Machine-learning estimates, not calculations

cubic LaRh2(110)/orthorhombic ScGe2(010) junction by ML-r²SCAN+rVV10 -> ideal work of separation (W_sep) 3.5 J/m²
Al(111)/Bi2O3(−101) (bismite type) interface by ML-r²SCAN+rVV10 (remark: this method failed a lab check: a work of adhesion's change between two substrates) -> separation work 1.1 J/m²
cubic BaS(100)/cubic CdF2(111) junction by ML-r²SCAN+rVV10 -> ideal work of separation (W_sep) 0.7 J/m²
tetragonal TiAl3(001)/monoclinic SrNb2O6(010) junction by ML-r²SCAN+rVV10 (remark: this method failed a lab check: work of separation) -> ideal work of separation (W_sep) 1.8 J/m²
Pd(001) on YAlO3(001) (orthorhombic perovskite structure) by ML-r²SCAN+rVV10 (remark: this method failed a lab check: a work of adhesion's change between two substrates) -> separation work 1.5 J/m²
hexagonal Ta2AlC(0001)/rhombohedral Ba2NF(0001) junction by ML-r²SCAN+rVV10 (remark: this method failed a lab check: work of separation) -> ideal work of separation (W_sep) 1.4 J/m²
cubic BAs(111)A/rhombohedral Ba2NF(0001) junction by ML-r²SCAN+rVV10 -> ideal work of separation (W_sep) 0.8 J/m²
orthorhombic Sr2PdO3(101)/cubic Si(111) junction by ML-r²SCAN+rVV10 -> ideal work of separation (W_sep) 1 J/m²